ML-DFT-HSE06 gives YNbI3 (space group P-3) an estimated band gap Eg of 0.80 eV.
ML-GW (G0W0@r2SCAN) predicts that Ba2Ca4Sc2Al4O15 (space group No. 63) has an estimated band gap Eg of 6.69 eV.